Formula & Symmetry & Functional & Result \\
\hline
KAuUSe$_{3}$ & No. 63 & ML-r2SCAN+rVV10 & hole eff. mass 3 m0 \\
PbS$_{3}$ & No. 11 & ML-r2SCAN+rVV10 & hole eff. mass 0.3 m0 \\
Ba$_{9}$Bi$_{2}$Te$_{6}$Se & No. 2 & ML-r2SCAN+rVV10 & hole eff. mass 1.7 m0 \\
Li$_{2}$KInF$_{6}$ & No. 225 & ML-r2SCAN & hole eff. mass 5 m0 \\
CaBiInCl$_{6}$ & No. 163 & ML-r2SCAN+rVV10 & hole eff. mass 1.0 m0 \\
Sr$_{3}$Y$_{2}$Sb$_{2}$Se$_{15}$ & No. 113 & ML-r2SCAN & hole eff. mass 2.1 m0 \\
LaZr2F11 & Ibam & ML-r2SCAN & hole eff. mass 11 m0 \\
LiCa$_{3}$MnB$_{2}$H$_{14}$ & No. 12 & ML-r2SCAN & hole eff. mass 14 m0 \\
AgAl$_{3}$P$_{2}$O$_{2}$ & No. 115 & ML-HSE06 with spin-orbit coupling where it matters, averaged at 300 K, over all directions & average effective mass of holes with the HSE06 hybrid functional 0.8 m0 \\
Pb$_{2}$SeCl$_{2}$ & No. 164 & ML-r2SCAN+rVV10 & hole eff. mass 0.7 m0 \\
Rb$_{2}$Mg$_{3}$GeP$_{4}$ & No. 4 & ML-r2SCAN+rVV10 & hole eff. mass 1.0 m0 \\
Ca$_{3}$Al$_{2}$ZrO$_{8}$ & No. 164 & ML-r2SCAN & hole eff. mass 3.1 m0 \\
Ba$_{7}$Zn$_{2}$GeAsHO$_{13}$ & No. 4 & ML-r2SCAN & hole eff. mass 8 m0 \\
CsMgSbCl$_{6}$ & No. 149 & ML-r2SCAN+rVV10 & hole eff. mass 16 m0 \\
cubic double perovskite strontium magnesium molybdenum oxide & - & ML-r2SCAN & hole eff. mass 1.9 m0 \\
monoclinic lutetium oxide fluoride & - & ML-r2SCAN & hole eff. mass 2.6 m0 \\